Estimates for ideal, clean interfaces

Pm-3m TiTc (100)/Cmcm TlI (001) interface | ML-predicted r²SCAN+rVV10 (remark: this method failed a lab check: work of separation) | W_sep 1.32 J/m^2
P4/mmm CuAu (110)/Pm-3m NbO (100) interface | ML-predicted r²SCAN+rVV10 | W_sep 3.22 J/m^2
P6/mmm BaAg5(10-10) on Fm-3m ZrC(100) | ML-predicted r²SCAN+rVV10 | W_sep 1.45 J/m^2
I4/mcm Ta2Si (211)/P-3m1 Pr2O3 (0001) interface | ML-predicted r²SCAN+rVV10 (remark: this method failed a lab check: work of separation) | W_sep 1.83 J/m^2
I-4 Cu2ZnSnS4 (100)/P4/nmm BiOF (001) interface | ML-predicted r²SCAN+rVV10 | W_sep 0.28 J/m^2
R-3m NaInS2 (10-11)/P-3m1 CaCd2As2 (0001) interface | ML-predicted r²SCAN+rVV10 | W_sep 0.55 J/m^2
Fm-3m Co2MnAl(110) on Pnma NiGe(101) | ML-predicted r²SCAN+rVV10 | W_sep 3.36 J/m^2
Pca21 ZrO2 (110)/Ia-3 Lu2O3 (110) interface | ML-predicted r²SCAN+rVV10 | W_sep 3.13 J/m^2
Fm-3m Li2Te (110)/Fm-3m SrSe (100) interface | ML-predicted r²SCAN+rVV10 | W_sep 0.59 J/m^2
Fdd2 Y3Ge5 (001)/Pm-3m TbHg (100) interface | ML-predicted r²SCAN+rVV10 | W_sep 2.46 J/m^2
P21/m TaS3 (10-2)/Fm-3m Rh2P (111) interface | ML-predicted r²SCAN+rVV10 | W_sep 1.13 J/m^2
Immm Rb2PtS2 (001)/R-3m LiCoO2 (10-14) interface | ML-predicted r²SCAN+rVV10 | W_sep 0.45 J/m^2
P63/mmc Ru(10-10) on R-3c Fe2O3(01-12) | ML-predicted r²SCAN+rVV10 (remark: this method failed a lab check: work of separation) | W_sep 2.05 J/m^2
R-3m Y2C (0001)/Fm-3m Fe3Al (111) interface | ML-predicted r²SCAN+rVV10 | W_sep 2.65 J/m^2
Pm-3m NiAl (111)/Fm-3m K2Pt (111) interface | ML-predicted r²SCAN+rVV10 (remark: this method failed a lab check: work of separation) | W_sep 1.7 J/m^2
P4132 Mo3Al2C(110) on R-3c AlF3(10-14) | ML-predicted r²SCAN+rVV10 (remark: this method failed a lab check: work of separation) | W_sep 1.07 J/m^2
Cmcm InI (010)/R-3c Ga2O3 (10-11) interface | ML-predicted r²SCAN+rVV10 | W_sep 0.72 J/m^2
Pnma Pt2Ge3(001) on P63/mmc NiSb(10-10) | ML-predicted r²SCAN+rVV10 | W_sep 1.54 J/m^2
P63/mmc Co (10-11)/Fm-3m LaTe (100) interface | ML-predicted r²SCAN+rVV10 | W_sep 2.28 J/m^2
Pnma SrNbO3 (010)/Fddd Ag2SO4 (011) interface | ML-predicted r²SCAN+rVV10 (remark: this method failed a lab check: work of separation) | W_sep 1.72 J/m^2
Pm-3m NiAl (110)/Fm-3m Ac (111) interface | ML-predicted r²SCAN+rVV10 | W_sep 2.3 J/m^2
I4/mmm MoSi2 (101)/Fm-3m KBr (110) interface | ML-predicted r²SCAN+rVV10 (remark: this method failed a lab check: work of separation) | W_sep 0.38 J/m^2
Cmcm Fe3Al2Si4 (010)/Fm-3m Ag (110) interface | ML-predicted r²SCAN+rVV10 | W_sep 2.25 J/m^2
Fm-3m Co2MnGa (110)/I41/amd NbBO4 (100) interface | ML-predicted r²SCAN+rVV10 (remark: this method failed a lab check: work of separation) | W_sep 1.61 J/m^2
Pm-3m ThRh3(111) on Fm-3m Ag(111) | ML-predicted r²SCAN+rVV10 | W_sep 2.81 J/m^2
Pnma PtSi (011)/P-3m1 AgScSe2 (0001) interface | ML-predicted r²SCAN+rVV10 (remark: this method failed a lab check: work of separation) | W_sep 1.34 J/m^2
VN (001) with a CoAl (110) overlayer | ML-predicted r²SCAN+rVV10 (remark: this method has passed no lab check, and failed one on pairs that react) | W_sep 1.98 J/m^2
P6/mmm MgB2 (10-11)/P42/mnm IrO2 (101) interface | ML-predicted r²SCAN+rVV10 | W_sep 3.71 J/m^2
Fm-3m Co (111)/Fm-3m Xe (111) interface | ML-predicted r²SCAN+rVV10 (remark: this method failed a lab check: work of separation) | W_sep 0.33 J/m^2
Cmcm VB (010)/P63/mmc Dy (0001) interface | ML-predicted r²SCAN+rVV10 | W_sep 3.83 J/m^2
Fm-3m GeTe (110)/Pnma AlO2H (100) interface | ML-predicted r²SCAN+rVV10 | W_sep 0.35 J/m^2
Pm-3m CoAl (100)/Fm-3m Co2FeSi (111) interface | ML-predicted r²SCAN+rVV10 | W_sep 5.84 J/m^2